Properties predicted by machine learning for materials that may not exist:

With ML-DFT (r2SCAN), we obtain for LiCO₃ (space group Pnma) an estimated band-gap energy of 2.81 eV.
Calculations on Mg(Ta) in AlTaO₄ (aluminum tantalum oxide) (space group C2/m) (in the growth that favours it most) with ML-r²SCAN with HSE06 band edges (remark: further charges may be stable) yield an E_form (EF at midgap) of 3.18 eV.
Calculations on Hf₃Ir₂CuLaSb₂(010) surface (space group Imm2) with ML-DFT (PBEsol) yield an ionization potential of 3.31 eV.
Calculations on a-SiO₂/(Sn,Ge)Ox/a-HfO₂ (Sn:Ge = 50:50 in the interlayer) with ML-DFT (r2SCAN) (remark: a learned potential made the glass; this method failed a lab check; the HfO2 is largely crystalline) yield a gate threshold voltage shift of -0.059 V.
With ML-r²SCAN+rVV10, we obtain for glassy In–Ge–Sb–Se (10 at.% In, 22 at.% Ge, 22 at.% Sb and 46 at.% Se) (remark: a learned potential made the glass) an energy of formation of -0.18 eV/atom.
With ML-r²SCAN+rVV10, we obtain for SeO (space group P1) an estimated band-gap energy of 1.11 eV.
Calculations on the Sr₀.₅Pb₀.₅SnO₃–Sr₀.₅Pb₀.₅HfO₃ heterointerface grown on Ba₀.₅Pb₀.₅TiO₃(001) with an ML model of a dielectric-dependent hybrid with spin–orbit coupling (remark: this method failed a lab check) yield a conduction band offset of the second layer with respect to the first layer of 0.94 eV.
Calculations on La₄RhIrTe₂ (lanthanum rhodium iridium telluride) (space group P2/m) with ML-DFT (r2SCAN) yield a G of 26.0 GPa.
With ML-r²SCAN with HSE06 band edges, we obtain for Mg(Ga) in ordered In₀.₅Ga₀.₅P (space group I4̄2d) (remark: further charges may be stable) an acceptor ionization energy (0/-1) of 0.03 eV.
Calculations on the (001) surface plane of Cs₄Zn₃F₁₀ (cesium zinc fluoride) (space group Cmce) (from the bulk band edges) with ML-hybrid DFT (HSE06) yield an ionization potential of 8.14 eV.
With ML-DFT (r2SCAN), we obtain for the Pd₅In₃/Ge (110) contact an interfacial energy γ of 0.54 J/m².
Calculations on V₅B₄ (vanadium boride) (space group Pmmn) with ML-DFT (r2SCAN) yield an intrinsic resistivity at 300 K of 18.9 micro-ohm cm.